Hi all, just a reminder that the ML-estimated energy of formation of CoPo is 0.05 eV/atom.